Q: What does ML-HSE06 + spin-orbit coupling give for an InAs/InP₀.₉₃₇₅As₀.₀₆₂₅ heterostructure, coherently strained to (001)-oriented GaSb (remark: this method failed a lab check)?
A: The ΔE_v (first layer relative to the second layer) is 0.20 eV.

Task: estimate the ML-r2SCAN+rVV10 with HSE06 band edges result for P on the S site (P_S) in MgS (magnesium monosulfide) (Fm3̄m, No. 225) (remark: further charges may be stable).
Answer: transition level ε(0/−) measured from the VBM 1.29 eV

Task: estimate the ML-r2SCAN with HSE06 band edges result for the InAlAs₂ (110)/HfMo₂ interface (remark: this method failed a lab check).
Answer: electron barrier height 0.41 eV

Task: estimate the ML-DFT-r2SCAN result for AlNaO₃ (Cmcm, No. 63) (temp. 300 K).
Answer: κ_lat without phonon-isotope scattering 6.8 W/m-K